Rough figures, taken from calculations and perturbed at random

approximate HSE06 hybrid DFT gives the complex formed by a F-on-C substitution and an As-on-Si substitution in 4H-SiC a complex binding energy (energy released on pairing) for (As_Si-F_C)•• formed from As_Si• + F_C• of 0.73 eV.

approximate HSE06 hybrid DFT predicts that N on O's site next to Nb on Hf's site in monoclinic HfO2 (P21/c) has a complex binding energy (energy released on pairing) for (N_O-Nb_Hf)′ formed from N_O′ + Nb_Hf× of -0.02 eV.